As discussed, the ML-estimated elastic constant C11 of Cs<sub>7</sub>CaAl<sub>2</sub>F<sub>15</sub> is 71 gigapascals.